| Formula | Space group | System | Method | Remark | Result |
|---|---|---|---|---|---|
| silicon dicarbodiimide | Pn-3m, No. 224 | Se_{i} defect | an ML model of the study of a defect (r2SCAN, against HSE06's band edges) | further charges may be stable | defect formation enthalpy at mid-gap EF under the growth conditions most favourable to the defect 2.42 eV |
| Nb3Sb2Te5 | I-43m, No. 217 | Br_{Te} defect, at the allowed chemical potentials that minimize its formation energy | ML-r2SCAN with HSE06 band edges | further charges may be stable | midgap formation energy 1.13 eV |